{"compound": "tetragonal As4 Ca3 In2", "space_group": "P4_2/m, #84", "system": "zinc on the calcium site", "method": "ML-DD-RSH-CAM", "remark": "further charges may be stable", "trap level Et − Ev (0/-1) [eV]": 1.08}
{"compound": "NaSc4Ag7I4O24", "space_group": "Pm", "system": "N on O's site", "method": "ML-DFT-HSE06", "remark": "further charges may be stable", "trap level Et − Ev (0/-1) [eV]": 1.33}
{"compound": "triclinic Ba1 Ga3 In3 Se16 Sr6", "space_group": "P-1, #2", "system": "magnesium on the gallium site", "method": "ML-r2SCAN+rVV10 with HSE06 band edges", "remark": "further charges may be stable", "trap level Et − Ev (0/-1) [eV]": 0.59}
{"compound": "MgHf2O5", "space_group": "Cmcm", "system": "Nb on Hf's site", "method": "ML-DD-RSH-CAM", "remark": "further charges may be stable", "trap level Et − Ev (0/-1) [eV]": 6.27}
{"compound": "Ca3SnO", "space_group": "Pm-3m", "system": "interstitial Sn", "method": "ML-DFT-HSE06", "remark": "further charges may be stable", "trap level Et − Ev (0/-1) [eV]": 0.25}
{"compound": "cubic AlN", "space_group": "F-43m, #216", "system": "carbon on the nitrogen site", "method": "ML-DFT-HSE06", "remark": "further charges may be stable", "trap level Et − Ev (0/-1) [eV]": 1.97}
{"compound": "monoclinic Bi3 La1 Se6", "space_group": "P2_1/m, #11", "system": "vanadium on the lanthanum site", "method": "ML-r2SCAN+rVV10 with HSE06 band edges", "remark": "further charges may be stable", "trap level Et − Ev (0/-1) [eV]": 0.63}
{"compound": "monoclinic Lu1 O4 Ta1", "space_group": "C2/c, #15", "system": "tungsten on the tantalum site", "method": "ML-r2SCAN with HSE06 band edges", "remark": "further charges may be stable", "trap level Et − Ev (0/-1) [eV]": 4.56}
{"compound": "hexagonal Mo1 Se4 W1", "space_group": "P-6m2, #187", "system": "fluorine on the selenium site", "method": "ML-r2SCAN+rVV10 with HSE06 band edges", "remark": "further charges may be stable", "trap level Et − Ev (0/-1) [eV]": 1.42}
{"compound": "tetragonal Ca4 O1 Sb2", "space_group": "I4/mmm, #139", "system": "carbon on the antimony site", "method": "ML-DFT-HSE06", "remark": "further charges may be stable", "trap level Et − Ev (0/-1) [eV]": 0.46}
{"compound": "rhombohedral F6 Li1 Ta1", "space_group": "R-3, #148", "system": "tungsten on the tantalum site", "method": "ML-DFT-HSE06", "remark": "further charges may be stable", "trap level Et − Ev (0/-1) [eV]": 6.90}
{"compound": "tetragonal La1 O1 P1 Zn1", "space_group": "P4/nmm, #129", "system": "lanthanum monovacancy", "method": "ML-r2SCAN with HSE06 band edges", "remark": "further charges may be stable", "trap level Et − Ev (0/-1) [eV]": 0.05}